Task: estimate the ML-r²SCAN result for VCo3 (space group Pm-3m).
Answer: cohesive energy (E_coh) 4.8 eV per atom

Q: What does ML-r²SCAN give for hexagonal Ca2Hf2Mn3N6 (space group P-6m2)?
A: The cohesive energy (E_coh) is 5.4 eV per atom.

Q: What does ML-r²SCAN give for tetragonal ZrNi4Pd8 (space group I4/mmm)?
A: The cohesive energy (E_coh) is 4.6 eV per atom.

Q: What does ML-r²SCAN give for monoclinic YPtCuGa2 (space group P2_1)?
A: The cohesive energy (E_coh) is 4.6 eV per atom.

Q: What does ML-r²SCAN give for Sc4ReN2 (space group I4/mmm)?
A: The cohesive energy (E_coh) is 6.0 eV per atom.

Task: estimate the ML-r²SCAN result for triclinic SiRu2Ir (space group P1).
Answer: cohesive energy (E_coh) 6.4 eV per atom

Q: What does ML-r²SCAN give for rhombohedral Y3MgNi3S8 (space group R-3m)?
A: The cohesive energy (E_coh) is 4.9 eV per atom.

Q: What does ML-r²SCAN give for MoMgSi2 (space group C2/m)?
A: The cohesive energy (E_coh) is 4.4 eV per atom.

Q: What does ML-r²SCAN give for trigonal Ca2Ge2Sb4Pt (space group P-3m1)?
A: The cohesive energy (E_coh) is 3.6 eV per atom.

Task: estimate the ML-r²SCAN result for rhombohedral Nb16Ir16Te15 (space group R3).
Answer: cohesive energy (E_coh) 6.0 eV per atom

Q: What does ML-r²SCAN give for tetragonal ordered CaYb4HfSi1.5Ge1.5Pd (space group P4/nmm)?
A: The cohesive energy (E_coh) is 4.2 eV per atom.

Task: estimate the ML-r²SCAN result for orthorhombic Mg6Au5In (space group Immm).
Answer: cohesive energy (E_coh) 3.0 eV per atom